Predictions of a model fitted to DFT for known or invented materials.

Within ML-r²SCAN, Sr₂Ni₄Ga₃Sn intermetallic in P4̄m2 is found to have a cohesive energy with SOC of 3.68 eV per atom.